Surrogate-model predictions for materials that may not exist (not first-principles results)

ML-r2SCAN+rVV10 with HSE06 band edges gives P-6m2 WC(10-10) on P4/nmm SnO(001) (remark: this method failed a lab check) an electron barrier of -0.14 eV.
ML-r2SCAN+rVV10 gives As–Te–S glass (20 at.% As, 13 at.% Te and 67 at.% S) (remark: a learned potential made the glass) a formation energy of 0.05 eV/atom.
ML-r2SCAN meta-GGA predicts that a dilute Zn solute in β-Ca has a heat of solution from its element of 0.24 eV.
ML-r2SCAN meta-GGA predicts that an amorphous SiO2/HfO2 gate stack with 75% Dy–25% Pr oxide dipole layer (remark: a learned potential made the glass; this method failed a lab check; the HfO2 is largely crystalline) has a threshold shift of -0.449 V.
ML-r2SCAN meta-GGA gives the (001) surface of Dy2NiGe3Rh2N2 in P42/mmc a work function of 2.92 eV.
ML-r2SCAN meta-GGA predicts that Cu2SnSiS4 in P3121, trigonal has a mean electron effective mass of 0.79 electron masses.
ML-r2SCAN meta-GGA predicts that the (100) surface of CaPt2AuB in I4mm has a surface energy of 1.28 J/m².
ML-r2SCAN+rVV10 predicts that 1L-h-BN in contact with silver(100) has a unrelaxed work of separation of 0.39 J/m².
ML-r2SCAN meta-GGA predicts that YCuAu11 in P63/mmc, hexagonal has a formation energy of -0.21 eV per atom.
ML-HSE06 hybrid DFT gives thulium substituting for cadmium in Cd4TeS3 in Pmm2, orthorhombic (remark: further charges may be stable; 4f levels left out) a transition level above valence band (+1/0) of 1.34 eV.
ML-r2SCAN meta-GGA gives Sr4Li2CuTeO9 in Cm, monoclinic an electronic permittivity by r2SCAN of 3.79.
an ML model of the study of adsorption in HSE06+D4 (starting from r2SCAN's structures) gives zinc-blende MgTe(110) surface an adsorption energy of S by HSE06+D4 of 0.25 eV.